Estimates for ideal, clean interfaces

1. AlP(100)/YCuO<sub>2</sub>(10-10) interface: surrogate r2SCAN+rVV10 work of separation 1.36 J/m²
2. Fm-3m Co(110) on P42/mnm RuIn3(101): surrogate r2SCAN+rVV10 (remark: this method failed a lab check: work of separation) work of separation 2.7 J/m²
3. Ta<sub>2</sub>C(10-10)/InI(010) interface: surrogate r2SCAN+rVV10 (remark: this method failed a lab check: work of separation) work of separation 2.26 J/m²
4. Ca<sub>3</sub>WO<sub>6</sub>(10-1)/Sr<sub>2</sub>Ta<sub>2</sub>O<sub>7</sub>(010) interface: surrogate r2SCAN+rVV10 work of separation 1.11 J/m²
5. film of SrWO4(112) on BaSnF6(10-10): surrogate r2SCAN+rVV10 work of separation 0.66 J/m²
6. P63/mcm Hf5Ge3(0001) on P-3m1 La2O2S(0001): surrogate r2SCAN+rVV10 (remark: this method failed a lab check: work of separation) work of separation 1.69 J/m²
7. Pm-3n W(100) on Pm-3m ScPd3(100): surrogate r2SCAN+rVV10 work of separation 4.4 J/m²
8. MgAl<sub>2</sub>O<sub>4</sub>(110)/CaZrO<sub>3</sub>(100) interface: surrogate r2SCAN+rVV10 work of separation 2.79 J/m²
9. VIr<sub>3</sub>(110)/c-BN(110) interface: surrogate r2SCAN+rVV10 (remark: this method failed a lab check: work of separation) work of separation 3.07 J/m²
10. MnPt(101)/Ta<sub>2</sub>O<sub>5</sub>(100) interface: surrogate r2SCAN+rVV10 (remark: this method failed a lab check: work of separation) work of separation 1.25 J/m²
11. SiO<sub>2</sub>(001) (P4<sub>1</sub>2<sub>1</sub>2)/InBO<sub>3</sub>(10-14) interface: surrogate r2SCAN+rVV10 work of separation 1.85 J/m²
12. P6/mmm CoSn(20-21) on P63mc GaN(10-10): surrogate r2SCAN+rVV10 (remark: this method failed a lab check: work of separation) work of separation 1.6 J/m²
13. KGa<sub>3</sub>(112)/KCl(100) interface: surrogate r2SCAN+rVV10 work of separation 0.31 J/m²
14. V<sub>2</sub>AlC(0001)/Sb(0001) interface: surrogate r2SCAN+rVV10 work of separation 2.06 J/m²
15. Fm-3m VH2(111) on P63mc MgTe(10-10): surrogate r2SCAN+rVV10 (remark: this method failed a lab check: work of separation) work of separation 0.54 J/m²
16. CuMnAs(001)/Ti<sub>2</sub>O(10-10) interface: surrogate r2SCAN+rVV10 work of separation 3.82 J/m²
17. Fm-3m Pd(110) on F-43m ZnS(110): surrogate r2SCAN+rVV10 (remark: this method failed a lab check: work of separation) work of separation 1.69 J/m²
18. Ag(111)/BiI<sub>3</sub>(01-12) interface: surrogate r2SCAN+rVV10 (remark: this method failed a lab check: work of separation) work of separation 0.68 J/m²
19. Nb(110)/Rh<sub>2</sub>O<sub>3</sub>(001) interface: surrogate r2SCAN+rVV10 (remark: this method failed a lab check: work of separation) work of separation 5.12 J/m²
20. P-6m2 MoP(10-10) on P-3m1 Sm2O2S(0001): surrogate r2SCAN+rVV10 (remark: this method failed a lab check: work of separation) work of separation 0.97 J/m²
21. tetragonal YSi<sub>2</sub>(101)/Pt(111) interface: surrogate r2SCAN+rVV10 work of separation 4.33 J/m²
22. Ni(001) on top of TiSi<sub>2</sub>(001) (C54 structure): surrogate r2SCAN+rVV10 (remark: this method has passed no lab check, and failed one on pairs that react) work of separation 5.1 J/m²
23. CaAg(001)/LaScO<sub>3</sub>(001) interface: surrogate r2SCAN+rVV10 (remark: this method failed a lab check: work of separation) work of separation 1.39 J/m²
24. Ti(0001) on top of HfO<sub>2</sub>(−111) (baddeleyite structure): surrogate r2SCAN+rVV10 (remark: this method failed a lab check: a work of adhesion's change between two substrates) work of separation 2.55 J/m²
25. Rh<sub>2</sub>O<sub>3</sub>(010)/Dy<sub>2</sub>O<sub>3</sub>(110) interface: surrogate r2SCAN+rVV10 work of separation 1.92 J/m²
26. YH<sub>2</sub>(111)/Ni<sub>2</sub>B(211) interface: surrogate r2SCAN+rVV10 work of separation 2.62 J/m²
27. PdHg(110)/Na<sub>2</sub>Se(110) interface: surrogate r2SCAN+rVV10 (remark: this method failed a lab check: work of separation) work of separation 0.68 J/m²
28. Y<sub>5</sub>Ge<sub>3</sub>(10-10)/YF<sub>3</sub>(010) interface: surrogate r2SCAN+rVV10 (remark: this method failed a lab check: work of separation) work of separation 1.16 J/m²
29. Cr<sub>2</sub>AlC(0001)/BaSe<sub>3</sub>(100) interface: surrogate r2SCAN+rVV10 (remark: this method failed a lab check: work of separation) work of separation 3.35 J/m²
30. BaMoO<sub>4</sub>(001)/SnO(001) interface: surrogate r2SCAN+rVV10 work of separation 0.4 J/m²
31. LuMg(100)/Cu<sub>3</sub>Al(100) interface: surrogate r2SCAN+rVV10 work of separation 2.87 J/m²
32. P63/mmc Ta4AlC3(0001) on P63/mmc Ti(10-11): surrogate r2SCAN+rVV10 work of separation 4.77 J/m²